## CaTa3Co4 in P4/mmm, (113) surface
ML-r²SCAN results
work function φ: 3.56 eV

## amorphous As25Ge9Ga15S51
ML-r²SCAN+D3 results
remark: a learned potential made the glass
formation energy E_f: -0.30 eV atom⁻¹

## Pnma Ru2Si(001) on Pbcn Mo2C(101)
ML-r²SCAN+rVV10 results
remark: this method failed a lab check
work of separation: 4.64 J/m^2

## a-(WO3)0.857(B2O3)0.091(Al2O3)0.051
ML-r²SCAN results
remark: a learned potential made the glass
low-frequency dielectric constant: 8.9